{"compound": "a-C₈₃H₁₇ (2.165 g/cm3)", "method": "ML-r2SCAN+rVV10", "remark": "a learned potential made the glass", "mean bond length [Å]": 1.451}
{"compound": "Fe₇₂Co₇B₂₁ metallic glass", "method": "ML-r²SCAN", "remark": "a learned potential made the glass", "mean bond length [Å]": 2.462}
{"compound": "amorphous 41SrO·20.5Sc₂O₃·38.6SiO₂", "method": "ML-r2SCAN+rVV10", "remark": "a learned potential made the glass", "mean bond length [Å]": 2.203}
{"compound": "amorphous 79.5SiO₂·20.5Al₂O₃", "method": "ML-r2SCAN+rVV10", "remark": "a learned potential made the glass", "mean bond length [Å]": 1.669}